These calculated values have been blurred a little, so none is exact

* rutile SnO₂ (P4₂/mnm), Nb_Sn-Va_Sn: approximate HSE06 hybrid DFT (remark: Nb_Sn–v_Sn can rearrange into a lower defect; v_Sn(-4) may not be converged; v_Sn can rearrange into a lower defect) complex binding energy (Nb_Sn⁺¹ + Va_Sn⁻⁴ -> (Nb_Sn–Va_Sn)⁻³, isolated defects minus complex) 3.01 eV
* hexagonal La₂O₃, Hᵢ-Hᵢ: approximate HSE06 hybrid DFT complex binding energy (Hᵢ⁻¹ + Hᵢ⁻¹ -> (Hᵢ–Hᵢ)⁻², isolated defects minus complex) -0.06 eV
* MgO (Fm3̄m), Sc_Mg-Ti_Mg: approximate HSE06 hybrid DFT complex binding energy (Sc_Mg⁰ + Ti_Mg⁰ -> (Sc_Mg–Ti_Mg)⁰, isolated defects minus complex) 0.51 eV
* zinc-blende ZnS, Ag_Zn defect: approximate HSE06 hybrid DFT acceptor level (0/-1) above Ev 0.77 eV
* diamond-cubic Ge (Fd-3m), Sn on Ge's site next to a vacancy of Ge: approximate HSE06 hybrid DFT complex binding energy (neutral pair from neutral constituents, isolated defects minus complex) 0.92 eV
* C (Fd-3m), Al on C's site next to B on C's site: approximate HSE06 hybrid DFT donor level (+1/0) above Ev 0.1 eV
* monoclinic ZrO₂ (P2₁/c), N_O-Ti_Zr: approximate HSE06 hybrid DFT triple donor level (+3/+2) above Ev 1.67 eV
* zinc-blende AlAs, W diffusing interstitially, neutral charge state: approximate r2SCAN meta-GGA (remark: At the highest saddle the closed shell isn't the lowest electronic state; If the spin changes on the way, to 2 unpaired electrons, the barrier in r2SCAN could be as low as 2.65 eV) migration barrier in all three dimensions 3.28 eV
* rutile TiO₂, Cl diffusing interstitially, 1+ charge state: approximate r2SCAN meta-GGA [0 0 1] migration barrier 1.05 eV
* C-type Y₂O₃, Al_Y-Ge_Y: approximate HSE06 hybrid DFT (remark: the host may rearrange around Al_Y–Ge_Y(+3)) complex binding energy (Al_Y⁺² + Ge_Y⁺¹ -> (Al_Y–Ge_Y)⁺³, isolated defects minus complex) 0.27 eV
* zinc-blende CdTe (F4̄3m), Ag_Cd-As_Te: approximate HSE06 hybrid DFT (remark: the host may rearrange around As_Te(+1)) complex binding energy (Fermi level at the valence band maximum, isolated defects minus complex) 0.62 eV
* monoclinic HfO₂ (P2₁/c), Va_Hf-Va_O: approximate HSE06 hybrid DFT (remark: the host may rearrange around v_Hf–v_O(0); the host may rearrange around v_Hf(-2)) complex binding energy (Va_Hf⁻² + Va_O⁺² -> (Va_Hf–Va_O)⁰, isolated defects minus complex) 2.4 eV
* zircon-type HfSiO₄, B_Si-Ti_Hf: approximate HSE06 hybrid DFT (remark: the host may rearrange around B_Si–Ti_Hf(+1); the host may rearrange around B_Si–Ti_Hf(+2)) double donor level (+2/+1) above Ev 0.23 eV
* diamond cubic Si (Fd3̄m), Va_Si-Oᵢ: approximate HSE06 hybrid DFT donor level (+1/0) above Ev -0.16 eV
* wurtzite GaN (P6₃mc), Mn_Ga-Si_Ga: approximate HSE06 hybrid DFT double donor level (+2/+1) below Ec 2.83 eV
* α-Al₂O₃ (R3̄c), Cl_O-Zn_Al: approximate HSE06 hybrid DFT (remark: at or just beyond a band edge in HSE06) transition level (0/-2) above Ev 8.07 eV
* zinc-blende GaAs, Cu_Ga-Hᵢ: approximate HSE06 hybrid DFT acceptor level (0/-1) above Ev 0.45 eV
* zinc-blende ZnTe, migration of the Ga_Zn–Va_Zn pair, 1- charge state: approximate r2SCAN meta-GGA migration barrier in all three dimensions 0.86 eV
* rhombohedral LaAlO3 (R-3c), vacancy of Al next to a vacancy of O: approximate HSE06 hybrid DFT double acceptor level (-1/-2) above Ev 4.46 eV
* 4H-SiC (P6₃mc), complex formed by a substitutional Mg impurity at the Si site and a substitutional vanadium impurity at the Si site: approximate HSE06 hybrid DFT (remark: at or just beyond a band edge in HSE06) triple acceptor level (-2/-3) above Ev 3.75 eV
* TiSi2 (Fddd), P migration by the vacancy mechanism, C54, on Si's site, paired with a vacancy of Si: approximate r2SCAN meta-GGA [1 0 0] migration barrier 0.72 eV
* ordered Hf₀.₅Zr₀.₅O₂ (Pc), Va_O defect, ordered alloy: approximate HSE06 hybrid DFT double donor level (+2/+1) above Ev 4.05 eV
* c-BN, Be_B-C_N: approximate HSE06 hybrid DFT complex binding energy (Fermi level in the middle of the gap, isolated defects minus complex) -1.56 eV
* cuprite Cu₂O, K diffusing interstitially, 1+ charge state: approximate r2SCAN meta-GGA migration barrier in all three dimensions 0.4 eV
* wurtzite ZnO, In_Zn-Hᵢ: approximate HSE06 hybrid DFT complex binding energy (neutral pair from neutral constituents, isolated defects minus complex) -0.3 eV
* bixbyite In2O3 (Ia-3), Mg on In's site next to Zn on In's site: approximate HSE06 hybrid DFT complex binding energy (Fermi level at the conduction band minimum, isolated defects minus complex) -0.74 eV
* fcc Ir, migration of the Mn_Ir–Va_Ir pair: approximate r2SCAN meta-GGA migration barrier in all three dimensions 2.62 eV
* beta-Si₃N₄ (P6₃/m), C_Si-Hᵢ: approximate HSE06 hybrid DFT complex binding energy (C_Si⁻² + Hᵢ⁻¹ -> (C_Si–Hᵢ)⁻³, isolated defects minus complex) 1.42 eV
* zinc-blende InP (F4̄3m), C_P-C_P: approximate HSE06 hybrid DFT complex binding energy (C_P⁻¹ + C_P⁻¹ + 4 h⁺ -> (C_P–C_P)⁺², isolated defects minus complex) 2.88 eV
* tungstenite (WS₂) (P6₃/mmc), C_S-C_S: approximate HSE06 hybrid DFT complex binding energy (neutral pair from neutral constituents, isolated defects minus complex) 0.84 eV
* β-Ga2O3 (C2/m), Li on Ga's site next to S on O's site: approximate HSE06 hybrid DFT complex binding energy (neutral pair from neutral constituents, isolated defects minus complex) 2.21 eV
* zinc-blende BAs, migration of the Mg_B–Va_B pair, 4- charge state: approximate r2SCAN meta-GGA (remark: The guest and the vacancy have formal charges of one sign, so they may repel, and be kept together only by the definition; The r2SCAN search in 216 sites also met a path whose top is at only about 3.3 eV; The program warned of excitonic_instability at the lowest form or on the highest hop, so an electronic state may not be the lowest; At the highest saddle the closed shell isn't the lowest electronic state; In r2SCAN a state with 2 unpaired electrons is lower at the lowest form or the saddle, and no path was calculated in it) migration barrier in all three dimensions 3.74 eV